Properties predicted by machine learning for possibly hypothetical materials (not first-principles results)

ML-DFT-r2SCAN predicts that the (2 2 1) face of intermetallic GaCo₃ in Pm3̄m has a surface energy of 1.98 J m-2.
ML-HSE06+SOC predicts that the Al₀.₉₃₇₅Ga₀.₀₆₂₅As₀.₁₈₇₅Sb₀.₈₁₂₅/Hg₀.₃₁₂₅Zn₀.₆₈₇₅S₀.₀₆₂₅Te₀.₉₃₇₅ heterojunction, (001) orientation, at the in-plane lattice constant of GaSb (remark: this method failed a lab check) has a valence band offset (Al₀.₉₃₇₅Ga₀.₀₆₂₅As₀.₁₈₇₅Sb₀.₈₁₂₅ relative to Hg₀.₃₁₂₅Zn₀.₆₈₇₅S₀.₀₆₂₅Te₀.₉₃₇₅) of 0.07 eV.
ML-DFT-r2SCAN gives glassy Se-In (25 at.% In, balance Se) (remark: a learned potential made the glass) a static relative permittivity of 16.6.
ML-DD-r2SCANH with spin-orbit coupling gives intermetallic CsRb₂Ag₃Bi₂ in R3̄m a predicted bandgap energy of 1.63 eV.